Values estimated by a neural network for possibly hypothetical materials (not first-principles results):

We ran ML-HSE06 + spin-orbit coupling on the In$_{0.25}$Al$_{0.6875}$Ga$_{0.0625}$As$_{0.75}$P$_{0.25}$/InAlP (In fraction 0.6875) heterojunction, strained to InP (001) (remark: this method failed a lab check) and found that its VBO (first layer relative to the second layer) is 0.18 eV.